Learned estimates of DFT results for materials that may not exist.

cubic CdSe (110) on top of half-Heusler DyNiSb (110) by ML-r2SCAN+rVV10 with HSE06 band edges (remark: 4f levels left out) → valence band offset of CdSe with respect to DyNiSb -1.5 eV
indium (P6/mmm), dilute Ag dopant by ML-r²SCAN → dissolution energy from the elemental solute 0.3 eV